formula	space group	functional	interband ε_2 at 2 eV
Ba₂Cu₃NiSb₄	P-4m2	ML-r2SCAN+rVV10	8.5
Co8Mg	I4/mmm	ML-r2SCAN meta-GGA	19.2
ZrCuIn₂	R-3m	ML-r2SCAN meta-GGA	21.0
La2Mg3Ga6Ag3Ir4	R3m	ML-r2SCAN meta-GGA	16.1
CaSc₄Ga₅	P4/mmm	ML-r2SCAN meta-GGA	24.4
Y4Be3Zn9Ni3	I-43d	ML-r2SCAN meta-GGA	18.7
ordered TiIn₁.₅Ga₀.₅Pd	R3m	ML-r2SCAN meta-GGA	21.1
Cu2AuAs4	C2/m	ML-r2SCAN meta-GGA	18.0